Approximate values from a learned model for possibly hypothetical materials (not calculations).

Task: estimate the ML-HSE06 with spin–orbit coupling result for In0.5625Ga0.4375As0.75Sb0.25/In0.75Al0.25P on GaAs(110) (remark: this method failed a lab check).
Answer: conduction band step from In0.5625Ga0.4375As0.75Sb0.25 to In0.75Al0.25P 0.51 eV

Q: What does ML-DFT (r2SCAN) give for the tantalum chromium ruthenium boride Ta2CrRu5B2 [P4/mbm]?
A: The free-carrier plasma frequency is 2.77 eV.

Task: estimate the ML-DFT (r2SCAN) result for a (110) slab of tantalum tetratelluride (TaTe4) [P4/mcc].
Answer: work function φ 3.99 eV

Q: What does ML-r²SCAN, quasi-harmonic to first order give for the barium scandium oxide Ba5Sc6O14 [Cmc21]?
A: The mean linear thermal expansion coefficient at 300 K from r2SCAN is 8.4 10⁻⁶/K.

Task: estimate the ML-r²SCAN+rVV10 result for the strontium magnesium arsenide SrMg8As6 [R-3] (remark: without LO-TO splitting).
Answer: highest optical phonon frequency at Γ 311 1/cm

Task: estimate the ML-r²SCAN+rVV10 with HSE06 band edges result for Zr(0001)/CaMg2Sb2(0001) (remark: this method failed a lab check).
Answer: Ec − EF at the interface 0.29 eV

Q: What does ML-r²SCAN+rVV10 give for Ca4 O1 Sb1 Ti1 [I4mm] (remark: without LO-TO splitting)?
A: The highest optical phonon frequency at Γ is 402 1/cm.

Task: estimate the ML-r²SCAN, quasi-harmonic to first order result for Ca2Ir2Sn [C2/c].
Answer: mean linear thermal expansion coefficient at 300 K from r2SCAN 10.3 10⁻⁶/K